Surrogate-model predictions

Compound, Space group, System, Functional, Binding energy (positive if they attract) (As_O(+7) + H_i(+1) → As_O–H_i(+8)) [eV]
monoclinic HfO2, P2_1/c, interstitial hydrogen complexed with an arsenic-on-oxygen substitution, estimated HSE06, -1.31